Machine-learning estimates, not calculations

When substitutional cadmium on the magnesium sublattice paired with a lutetium atom occupying a magnesium site in MgO (Fm-3m) is calculated with ML-estimated HSE06, the binding energy of the neutral pair is 0.68 eV.

When C on Ga's site next to Hf on Ga's site in wurtzite GaN is calculated with estimated HSE06, the pair binding energy at total charge +2 is 0.04 eV.

We ran surrogate HSE06 on one La atom in place of a host Hf atom in the first coordination shell of substitutional Se on the O site in baddeleyite-type HfO2 and found that its E_B (neutral) is 1.62 eV.

When a nearest-neighbor pair of Ti replacing a Si atom and a Te atom occupying a C site in 4H-SiC is calculated with ML-HSE06, the binding energy (positive if they attract) (Te_C(0) + Ti_Si(0) → Te_C–Ti_Si(0)) is 1.15 eV.

We ran ML-estimated HSE06 on the nearest-neighbour pair of the Ga_Al substitutional defect and an interstitial Li atom in α-Al2O3 and found that its binding energy when E_F lies at the conduction band's bottom is 0.93 eV.

We ran ML-predicted HSE06 on a complex of substitutional Ca on the In sublattice and Ti on the In site in bixbyite In2O3 and found that its binding energy for all-neutral constituents is 2.56 eV.

When the Te_O substitutional defect next to P occupying one Si site in α-quartz SiO2 is calculated with ML-HSE06, the binding energy (positive if they attract) (P_Si(+1) + Te_O(0) → P_Si–Te_O(+1)) is 0.7 eV.

When interstitial chromium paired with a chromium atom at an interstitial site in c-Si is calculated with estimated HSE06, the pair binding energy at total charge +2 is 0.21 eV.

We ran surrogate HSE06 on the 1NN complex of Te substituting for O with the Si_Ga substitutional defect in monoclinic Ga2O3 and found that its binding energy (positive if they attract) (Si_Ga(+1) + Te_O(+4) → Si_Ga–Te_O(+5)) is -1.34 eV.

We ran ML-estimated HSE06 on the 1NN complex of one C atom in place of a host Si atom with one Te atom in place of a host N atom in β-Si3N4 and found that its binding energy associated with C_Si(+1) + Te_N(+2) → C_Si–Te_N(+3) is 1.95 eV.

When a nearest-neighbor pair of a Ga vacancy and As at a Ga site in zinc-blende GaAs (F-43m) is calculated with surrogate HSE06, the association energy for As_Ga(+2) + v_Ga(-1) → As_Ga–v_Ga(+1) is 0.99 eV.